Predictions of a model fitted to DFT for known or invented materials:

ML-DFT (r2SCAN) run on hafnium gallium carbide Hf4GaC2 (Cmcm, no. 63) finished: shear modulus = 116 GPa